Rough figures, taken from calculations and perturbed at random

1. baddeleyite-type hafnia, Cu_i-Mg_Hf: approximate HSE06 pairing energy (energy cost of separating the pair) for Mg_Hf′′ + Cu_i^{••} ⇌ (Mg_Hf–Cu_i)^{×} 1.88 eV